According to ML-r2SCAN, La<sub>4</sub>In<sub>3</sub>Ga [No. 63] has a plasma frequency of 2.04 eV.

At the ML-r2SCAN level, largely disordered SrZr/a-Al<sub>2</sub>O<sub>3</sub>, interfacial oxygen 2 nm⁻² (remark: a learned potential made the glass) shows a unrelaxed work of separation of 3.38 J/m².